These calculated values have been blurred a little, so none is exact

1. baddeleyite-type HfO2, (Nb_Hf + Ca_Hf) complex: approximate HSE (remark: the host may rearrange around Ca_Hf–Nb_Hf(+1)) ε(+/-) − Ev 0.95 eV